Q: What does ML-r2SCAN give for sodium magnesium hydride [P6_3/mmc, hexagonal]?
A: The electron polaron mass is 0.58 m_e.

Task: estimate the ML-r2SCAN+rVV10 and r2SCAN result for BiPS3 [Pnma].
Answer: electron polaron mass 0.57 m_e